formula, symmetry, method, remark, maximum zone-center phonon frequency (no LO-TO splitting) [cm-1]
Rb3RhF6, "C2/m, no. 12", ML-DFT (r2SCAN), without LO-TO splitting, 528
SrAu2F8, I-4, ML-DFT (r2SCAN), without LO-TO splitting, 611
BaSb2O6, "P-31m, no. 162", ML-r2SCANh, without LO-TO splitting, 677
Mg3Mn2TiO9, "P-3m1, no. 164", ML-r2SCAN+U, without LO-TO splitting, 821